Estimates, from a fitted model

# ML-estimated Debye temperature [K]; ML-estimated bulk modulus [GPa]; ML-estimated Young modulus [GPa]; ML-estimated nanoindentation hardness [GPa]; ML-estimated linear thermal expansion coefficient [×10⁻⁶ K⁻¹]
AgGe2P3 (F-43m) = 340 80 100 6.3 7.8
Zr2Cu0.7Fe0.3 = 240 100 80 5.0 11
K2Ag3 = 150 21 22 0.75 37
Ir0.58Rh0.108Fe0.252Se2 = 260 110 120 4.0 10
Er5As12Ru16S3 = 330 170 190 6.9 10
Y0.1Sc0.9Os2 = 300 250 220 10 7.1
Ga0.1Sn3.908P2.92 = 270 49 80 1.8 14
Sm3Fe5O12 = 500 160 180 11 8
Ca0.3Sr0.7Pd3P = 230 110 120 4.5 14
TmRh2As2 = 290 140 140 4.1 13
Sn2PdPt = 240 130 120 2.9 13
HfMgPd2 = 230 130 100 3.2 14
Ba2DyReO6 = 400 150 180 9 8
CaZrO0.31S2.69 = 350 78 100 3.7 12
CdIr2 (P6/mmm, #191) = 240 210 180 4.5 9
Li2Hf = 250 36 44 1.2 20
V0.87Ta0.13 = 330 160 110 2.8 8
GdSiIr = 280 140 160 6.5 9
SeBiS = 160 36 42 1.1 14
Al0.63In0.37As = 320 71 90 4.8 5.1
K9Sb4 = 170 16 19 0.8 35
LaGePt3 = 230 140 140 4.5 10
FeAlPt2 = 300 220 200 4.2 12
LuGe2 = 280 90 120 3.2 14